tetragonal Ga$_{21}$Cu$_3$Ni$_{32}$Au$_8$ in I$\bar{4}$ was studied in ML-r²SCAN, where its λ × ρ$_0$ equals 14.7 ×10⁻¹⁶ Ω m².